Estimates from a network trained on simulations for materials that may not exist (not calculations):

ML-PBEsol gives the (01-12) surface of RuRh3 [R-3m] a workfunction of 5.1 eV.

ML-r²SCAN+rVV10 predicts that GeLa2Te4 [Pbam, #55] (remark: without LO-TO splitting) has a highest optical phonon frequency at Γ of 163 cm^-1.

ML-HSE06+SOC predicts that Si0.0625Ge0.9375/Si0.03125Ge0.96875 on Si(001) (remark: this method failed a lab check) has a valence band lineup (Si0.0625Ge0.9375 measured from Si0.03125Ge0.96875) of 0.0 eV.

ML-r2SCAN predicts that Sr3Mg9NbAl7Zn7 [P1] has a B0 of 54 GPa.

ML-HSE06+D3 gives KSe4TlW [Pnma, #62] a predicted E_gap of 2.1 eV.

ML-r2SCAN predicts that Mg2Hg3Se5 [I-4m2] has a static relative permittivity of 16.

ML-r2SCAN gives P4Sc4Sr5 [I4/m, #87] a predicted E_gap of 0.0 eV.

ML-r2SCAN gives Nd3BeCrS7 [P63] (at 300 K) a κ_lat without phonon-isotope scattering of 2.6 W/(m·K).

ML-r2SCAN gives the (110) surface plane of Ni3Sb [Fm-3m, #225] a workfunction of 4.7 eV.

ML-r²SCAN+D3 predicts that amorphous Sb17As14Ge5Se64 (remark: a learned potential made the glass) has an E_form of -0.1 eV/atom.

ML-r²SCAN+rVV10 gives a film of NaCl(110) (Fm-3m) on BeTe(110) (F-43m) (remark: this method failed a lab check) an interface separation energy of 0.7 J/m^2.

ML-r2SCAN predicts that O14P4SbTb [Pna21, #33] has an isotope-pure κph at room temperature, averaged over directions (BTE, r2SCAN) of 1.4 W/(m·K).